Estimated by a model fitted to DFT

wurtzite ZnO, Cl interstitial beside an Ag atom occupying a Zn site
functional: ML-predicted HSE06
binding energy (positive if they attract) (Ag_Zn(-1) + Cl_i(+1) → Ag_Zn–Cl_i(0)): 0.91 eV

silicon, Ag on Si's site next to Ag on Si's site
functional: surrogate HSE06
complex binding energy with E_F at mid-gap: 1.71 eV

β-Ga2O3, nearest-neighbour configuration of the O_Ga substitutional defect and interstitial Na
functional: estimated HSE06
fixed-charge binding energy for O_Ga(-1) + Na_i(+1) → O_Ga–Na_i(0): 1.57 eV

CuAu-I ordered InGaAs2 [P-4m2], Na on In's site next to interstitial In, an ordered alloy
functional: ML-predicted HSE06
energy gain upon Na_In(-2) + In_i(+3) → Na_In–In_i(+1): 2.74 eV

2H-MoS2 [P63/mmc], Ge on Mo's site next to interstitial C
functional: ML-HSE06
energy lowering upon pairing, Ge_Mo(-2) + C_i(+1) → Ge_Mo–C_i(-1): 1.84 eV

α-Al2O3, beryllium in place of one aluminum atom paired with a nitrogen atom occupying an oxygen site
functional: ML-estimated HSE06
complex binding energy, Be_Al(0) + N_O(+1) → Be_Al–N_O(+1): 2.01 eV

HfZrO4 [Pc], single W atom replacing Zr and a single Be atom replacing Hf side by side, an ordered alloy
functional: ML-estimated HSE06
complex binding energy for total charge +1: 0.81 eV

hexagonal La2O3 [P-3m1], N on O's site next to interstitial Co
functional: surrogate HSE06
defect-pair binding energy for N_O(-1) + Co_i(+1) → N_O–Co_i(0): 0.53 eV

zircon, ZrSiO4, C_Si-Nb_Si pair
functional: estimated HSE06
Fermi-level-dependent binding energy at mid-gap: 0.34 eV

B1 MgO, Al_Mg-C_O pair
functional: ML-estimated HSE06
binding energy (positive if they attract) (Al_Mg(+1) + C_O(0) → Al_Mg–C_O(+1)): 0.41 eV

zinc-blende InP, nearest-neighbor pair of a N_P substitution and Ga at an In site
functional: surrogate HSE06
binding energy, neutral complex from neutral partners: -0.11 eV

4H-SiC, Bi_Si-Mg_Si pair
functional: ML-predicted HSE06
equilibrium binding energy at the conduction band's bottom: -0.43 eV